a-Ga$_{0.61}$Pb$_{0.31}$In$_{0.08}$O$_{1.345}$ / ML-r2SCAN (remark: a learned potential made the glass) / static relative permittivity ε$_{r}$: 15.0
amorphous Sn33Ga27Te40 / ML-r2SCAN (remark: a learned potential made the glass) / static relative permittivity ε$_{r}$: 26.4
a-Bi$_{0.53}$Al$_{0.47}$O$_{1.5}$ / ML-r2SCAN (remark: a learned potential made the glass) / static relative permittivity ε$_{r}$: 17.4
a-Al$_{0.47}$Ga$_{0.37}$Si$_{0.16}$O$_{1.58}$ / ML-r2SCAN (remark: a learned potential made the glass) / static relative permittivity ε$_{r}$: 8.7
a-Al$_{0.51}$Si$_{0.3}$Y$_{0.19}$O$_{1.65}$ / ML-r2SCAN (remark: a learned potential made the glass) / static relative permittivity ε$_{r}$: 8.6
a-Ta$_{0.88}$Nb$_{0.12}$O$_{2.5}$ / ML-r2SCAN (remark: a learned potential made the glass) / static relative permittivity ε$_{r}$: 20.0
a-Si$_{87}$Zr$_{13}$ (density 2.364 g/cm³) / ML-r2SCAN (remark: a learned potential made the glass) / static relative permittivity ε$_{r}$: 18.7
a-Ge$_{0.57}$Al$_{0.3}$Hf$_{0.07}$Zr$_{0.06}$O$_{1.85}$ / ML-r2SCAN (remark: a learned potential made the glass) / static relative permittivity ε$_{r}$: 8.9
a-Si$_{0.66}$Ca$_{0.22}$Li$_{0.12}$O$_{1.6}$ / ML-r2SCAN (remark: a learned potential made the glass) / static relative permittivity ε$_{r}$: 6.39
a-Ge$_{11}$S$_{18}$Se$_{51}$Si$_{20}$ / ML-r2SCAN (remark: a learned potential made the glass) / static relative permittivity ε$_{r}$: 6.02
a-Si$_{0.73}$P$_{0.19}$B$_{0.08}$O$_{2.055}$ / ML-r2SCAN (remark: a learned potential made the glass) / static relative permittivity ε$_{r}$: 3.95
amorphous Al64Fe36 oxynitride with 13% N / ML-r2SCAN (remark: a learned potential made the glass) / static relative permittivity ε$_{r}$: 10.9
amorphous Zn33Sn32In29Ga6 oxide / ML-r2SCAN (remark: a learned potential made the glass) / static relative permittivity ε$_{r}$: 15.0
a-Hf$_{0.43}$Y$_{0.36}$La$_{0.21}$O$_{1.715}$ / ML-r2SCAN (remark: a learned potential made the glass) / static relative permittivity ε$_{r}$: 20.6
amorphous B57Al25Hf18 oxide / ML-r2SCAN (remark: a learned potential made the glass) / static relative permittivity ε$_{r}$: 7.05
a-Zr$_{0.58}$Te$_{0.23}$Al$_{0.19}$O$_{1.905}$ / ML-r2SCAN (remark: a learned potential made the glass) / static relative permittivity ε$_{r}$: 18.5
a-SiKO$_{x}$N$_{y}$ (Si:K = 84:16, O:N = 90:10) / ML-r2SCAN (remark: a learned potential made the glass) / static relative permittivity ε$_{r}$: 5.17
a-Ta$_{0.42}$W$_{0.32}$Ti$_{0.26}$O$_{2.53}$ / ML-r2SCAN (remark: a learned potential made the glass) / static relative permittivity ε$_{r}$: 17.3
a-Ge$_{26}$Sb$_{31}$Te$_{43}$ / ML-r2SCAN (remark: a learned potential made the glass) / static relative permittivity ε$_{r}$: 40.5
a-Si$_{0.4}$B$_{0.31}$Mg$_{0.29}$O$_{1.555}$ / ML-r2SCAN (remark: a learned potential made the glass) / static relative permittivity ε$_{r}$: 5.42
amorphous Nb64La36 oxide / ML-r2SCAN (remark: a learned potential made the glass) / static relative permittivity ε$_{r}$: 22.6
amorphous Ca50Si50 oxynitride with 16% N / ML-r2SCAN (remark: a learned potential made the glass) / static relative permittivity ε$_{r}$: 9.9
a-Se$_{0.75}$W$_{0.25}$ / ML-r2SCAN (remark: a learned potential made the glass) / static relative permittivity ε$_{r}$: 11.3
a-Al$_{0.45}$Nb$_{0.36}$La$_{0.19}$O$_{1.86}$ / ML-r2SCAN (remark: a learned potential made the glass) / static relative permittivity ε$_{r}$: 16.6